Machine-learning estimates, not calculations

compound & space group & case & method & result \\
\hline
beta-Ga2O3 & - & carbon-for-gallium substitution adjacent to an iron-for-gallium substitution (C_Ga–Fe_Ga) & surrogate HSE06 & binding energy (positive if they attract) (C_Ga(+1) + Fe_Ga(0) → C_Ga–Fe_Ga(+1)) 0.13 eV \\
monoclinic ZrO2 & P21/c, no. 14 & tin-for-zirconium substitution adjacent to an interstitial hydrogen atom (Sn_Zr–H_i) & surrogate HSE06 & binding energy (positive if they attract) (Sn_Zr(0) + H_i(-1) → Sn_Zr–H_i(-1)) 0.52 eV \\
sinoite (Si2N2O) & - & fluorine-for-nitrogen substitution adjacent to an oxygen-on-nitrogen antisite (F_N–O_N) & ML-HSE06 & binding energy (positive if they attract) (F_N(+2) + O_N(+1) → F_N–O_N(+3)) -1.29 eV \\
monoclinic HfO2 & - & phosphorus-for-oxygen substitution adjacent to an interstitial fluorine atom (P_O–F_i) & ML-predicted HSE06 & binding energy (positive if they attract) (Fermi level at the conduction band's bottom) 0.25 eV \\
2H-MoS2 & - & silicon-for-sulfur substitution adjacent to a tantalum-for-molybdenum substitution (Si_S–Ta_Mo) & ML-estimated HSE06 & binding energy (positive if they attract) (Si_S(0) + Ta_Mo(-1) + h⁺ → Si_S–Ta_Mo(0)) 0.23 eV \\
wurtzite ZnO & P63mc, no. 186 & molybdenum-for-zinc substitution adjacent to an oxygen-on-zinc antisite (Mo_Zn–O_Zn) & estimated HSE06 & binding energy (positive if they attract) (between neutral defects) 2.53 eV \\
bixbyite In2O3 & Ia-3, no. 206 & barium-for-indium substitution adjacent to a tungsten-for-indium substitution (Ba_In–W_In) & surrogate HSE06 & binding energy (positive if they attract) (between neutral defects) 3.16 eV \\
rock salt MgO & - & lanthanum-for-magnesium substitution adjacent to a sodium-for-magnesium substitution (La_Mg–Na_Mg) & ML-estimated HSE06 & binding energy (positive if they attract) (Fermi level at the conduction band's bottom) 0.43 eV \\
low quartz (SiO2) & - & yttrium-for-silicon substitution adjacent to an interstitial lithium atom (Y_Si–Li_i) & estimated HSE06 & binding energy (positive if they attract) (Y_Si(-1) + Li_i(-1) → Y_Si–Li_i(-2)) 0.16 eV \\
InGaZnO4 & P2/m, no. 10 & silver-for-gallium substitution adjacent to a manganese-for-gallium substitution (Ag_Ga–Mn_Ga), long-range-ordered alloy & ML-HSE06 & binding energy (positive if they attract) (Ag_Ga(0) + Mn_Ga(+1) → Ag_Ga–Mn_Ga(+1)) 0.62 eV \\
hexagonal BN & - & carbon-for-boron substitution adjacent to a molybdenum-for-boron substitution (C_B–Mo_B) & estimated HSE06 & binding energy (positive if they attract) (Fermi level at mid-gap) 0.19 eV \\
theta-Al2O3 & - & magnesium-for-aluminum substitution adjacent to a sulfur-for-oxygen substitution (Mg_Al–S_O) & surrogate HSE06 & binding energy (positive if they attract) (Mg_Al(-1) + S_O(+2) → Mg_Al–S_O(+1)) 1.52 eV \\
wurtzite GaN & - & arsenic-for-nitrogen substitution adjacent to a phosphorus-for-gallium substitution (As_N–P_Ga) & ML-HSE06 & binding energy (positive if they attract) (As_N(0) + P_Ga(0) → As_N–P_Ga(0)) 1.09 eV \\
diamond-cubic Ge & Fd-3m & S on Ge's site next to interstitial Mn & estimated HSE06 & binding energy (positive if they attract) (Fermi level at mid-gap) 1.36 eV \\
4H-SiC & - & native carbon interstitial adjacent to an interstitial sodium atom (C_i–Na_i) & ML-HSE06 & binding energy (positive if they attract) (C_i(0) + Na_i(+1) → C_i–Na_i(+1)) 0.61 eV \\
C & Fd-3m, no. 227 & interstitial hydrogen atom adjacent to an interstitial vanadium atom & ML-estimated HSE06 & binding energy (positive if they attract) (H_i(0) + vanadium_i(0) → H_i–vanadium_i(0)) 3.4 eV \\
tetragonal SrTiO3 & I4/mcm, no. 140 & gallium-for-titanium substitution adjacent to a nitrogen-for-oxygen substitution (Ga_Ti–N_O) & surrogate HSE06 & binding energy (positive if they attract) (Fermi level at mid-gap) 0.02 eV \\
ZB GaAs & - & carbon-for-arsenic substitution adjacent to an interstitial copper atom (C_As–Cu_i) & ML-HSE06 & binding energy (positive if they attract) (Fermi level at the valence band's top) 0.53 eV \\
cubic Y2O3 & - & beryllium-for-yttrium substitution adjacent to an indium-for-yttrium substitution (Be_Y–In_Y) & ML-estimated HSE06 & binding energy (positive if they attract) (Be_Y(-1) + In_Y(-2) → Be_Y–In_Y(-3)) 0.05 eV \\
alpha-quartz GeO2 & P3121 & Cd on Ge's site next to interstitial Cu & ML-predicted HSE06 & binding energy (positive if they attract) (between neutral defects) 5.59 eV \\
hexagonal La2O3 & P-3m1 & As on O's site next to W on La's site & ML-estimated HSE06 & binding energy (positive if they attract) (between neutral defects) 3.03 eV \\
α-CaF2 & - & fluorine monovacancy adjacent to an interstitial nickel atom (V_F–Ni_i) & ML-estimated HSE06 & binding energy (positive if they attract) (between neutral defects) 0.93 eV \\
zinc-blende GaP & F-43m & Nb on Ga's site next to interstitial O & ML-predicted HSE06 & binding energy (positive if they attract) (Fermi level at the conduction band's bottom) 0.36 eV \\
2H-AlN & - & oxygen-for-nitrogen substitution adjacent to a strontium-for-aluminum substitution (O_N–Sr_Al) & estimated HSE06 & binding energy (positive if they attract) (O_N(+1) + Sr_Al(-1) → O_N–Sr_Al(0)) 1.59 eV \\
rutile SnO2 & P42/mnm & Sc on Sn's site next to interstitial Na & ML-estimated HSE06 & binding energy (positive if they attract) (between neutral defects) 2.74 eV \\
diamond cubic Si & Fd-3m & As on Si's site next to Be on Si's site & ML-HSE06 & binding energy (positive if they attract) (As_Si(+1) + Be_Si(-2) → As_Si–Be_Si(-1)) 1.12 eV \\
anatase (TiO2) & - & boron-for-titanium substitution adjacent to an yttrium-for-titanium substitution (B_Ti–Y_Ti) & surrogate HSE06 & binding energy (positive if they attract) (B_Ti(-1) + Y_Ti(0) → B_Ti–Y_Ti(-1)) 0.8 eV \\
beta-Si3N4 & P63/m & Sb on Si's site next to Sr on Si's site & surrogate HSE06 & binding energy (positive if they attract) (Fermi level at mid-gap) 1.24 eV \\
2H-WSe2 & - & indium-for-tungsten substitution adjacent to a manganese-for-tungsten substitution (In_W–Mn_W) & ML-estimated HSE06 & binding energy (positive if they attract) (Fermi level at the conduction band's bottom) -0.34 eV \\
cubic BAs & F-43m & Fe on B's site next to interstitial N & ML-estimated HSE06 & binding energy (positive if they attract) (Fermi level at the conduction band's bottom) -0.2 eV \\
zinc-blende SiGe & F-43m & Bi on Si's site next to Sn on Ge's site, an ordered alloy & ML-HSE06 & binding energy (positive if they attract) (Bi_Si(+1) + Sn_Ge(0) → Bi_Si–Sn_Ge(+1)) 0.04 eV \\
cuprite Cu2O & - & phosphorus-for-oxygen substitution adjacent to a tellurium-for-oxygen substitution (P_O–Te_O) & ML-HSE06 & binding energy (positive if they attract) (P_O(+1) + Te_O(0) → P_O–Te_O(+1)) 1.02 eV \\